According to ML-r2SCAN+rVV10, amorphous Sb16Ag14Ca13Se57 (remark: a learned potential made the glass) has a formation energy of -0.45 eV atom⁻¹.
According to ML-r2SCAN+rVV10 with HSE06 band edges, Vac_{Se} in La2AuInSe5 (Cmc21) (Δμ at the growth limit of lowest defect ΔH_f) (remark: further charges may be stable) has a formation energy for E_F in the middle of the band gap of 1.24 eV.
According to ML-r2SCAN with HSE06 band edges, Cl_{Te} in BaAgCuSiTe4 (P31) (Δμ at the growth limit of lowest defect ΔH_f) (remark: further charges may be stable) has a formation energy for E_F in the middle of the band gap of 1.40 eV.
At the ML-HSE06 hybrid DFT level, the (11-20) face of CsNiBr3 (cesium nickel bromide) (P63/mmc) (from the bulk band edges) shows an ionisation energy of 6.92 eV.
According to ML-r2SCAN+rVV10, MgV2S4 (Pnnm) (at 300 K) has an isotope-pure lattice thermal conductivity (LTC) of 10.1 W/mK.
At the ML-r2SCAN+rVV10 with HSE06 band edges level, a cubic sodium bromide (110)/double perovskite tricalcium tungstate (001) heterostructure shows a VBO (NaBr relative to Ca3WO6) of 0.16 eV.
According to ML-r2SCAN meta-GGA, the (100) face of In3Al2N5 (C2) has an ionisation energy of 5.22 eV.
At the ML-r2SCAN meta-GGA level, the (230) face of ZnBe3Se4 (Pmn21) shows an ionisation energy of 6.21 eV.
At the ML-r2SCAN with HSE06 band edges level, the AlGaN2(10-10)–LaPb3 interface (remark: this method failed a lab check) shows a Schottky barrier height for electrons of 1.84 eV.
At the ML-r2SCAN meta-GGA level, CeLa2Fe (P4/mmm) shows a plasma energy ħω_p of 3.60 eV.
According to ML-r2SCAN+rVV10, SbAsTe2Se (P3m1) (remark: without LO-TO splitting) has a highest phonon wavenumber at q = 0 (without LO–TO splitting) of 209 cm⁻¹.
At the ML-r2SCAN meta-GGA level, the Ga2AsSb(110)–HfMo2 interface shows an interface energy per unit area of 0.50 J/m².